{"formula": "a-Se0.4Ge0.39Sb0.18P0.03", "xc": "ML-r²SCAN+rVV10", "remark": "a learned potential made the glass", "E [GPa]": 32}
{"formula": "a-Ta0.8Sc0.2O2.3", "xc": "ML-r²SCAN+rVV10", "remark": "a learned potential made the glass", "E [GPa]": 98}
{"formula": "amorphous Ge43Si9Te22Se26", "xc": "ML-r²SCAN+rVV10", "remark": "a learned potential made the glass", "E [GPa]": 31}
{"formula": "a-Ti0.67Si0.23Al0.1O1.95", "xc": "ML-r²SCAN+rVV10", "remark": "a learned potential made the glass", "E [GPa]": 102}
{"formula": "amorphous silicon-hydrogen (51 at.% Si and 49 at.% H, 2.115 g/cm3)", "xc": "ML-r²SCAN+rVV10", "remark": "a learned potential made the glass", "E [GPa]": 78}
{"formula": "Hf0.87B0.09Si0.04 amorphous alloy", "xc": "ML-r2SCAN", "remark": "a learned potential made the glass; the modulus is about 15% above a fully relaxed glass's", "E [GPa]": 101}
{"formula": "a-Si-B (23 at.% B, balance Si, 2.394 g/cm3)", "xc": "ML-r²SCAN+rVV10", "remark": "a learned potential made the glass", "E [GPa]": 132}
{"formula": "a-Te0.74Ge0.18Se0.08", "xc": "ML-r²SCAN+rVV10", "remark": "a learned potential made the glass", "E [GPa]": 19}
{"formula": "amorphous Si81Co19 oxynitride with 67% N", "xc": "ML-r²SCAN+rVV10", "remark": "a learned potential made the glass", "E [GPa]": 185}
{"formula": "amorphous boron silicon lanthanum oxynitride (Si/(B+Si+La) = 0.39, La/(B+Si+La) = 0.14, N/(N+O) = 0.24)", "xc": "ML-r²SCAN+rVV10", "remark": "a learned potential made the glass", "E [GPa]": 72}
{"formula": "a-(HfO2)0.684(Al2O3)0.316", "xc": "ML-r²SCAN+rVV10", "remark": "a learned potential made the glass", "E [GPa]": 156}
{"formula": "Fe0.58Nb0.19Zr0.13W0.1 amorphous alloy", "xc": "ML-r2SCAN", "remark": "a learned potential made the glass; the modulus is about 15% above a fully relaxed glass's", "E [GPa]": 123}